Predictions of a model fitted to DFT for known or invented materials (not first-principles results).

When Ti2GeIr in P4/m is calculated with ML-r2SCAN, the product of resistivity and mean free path is 16.5 ×10⁻¹⁶ Ω m².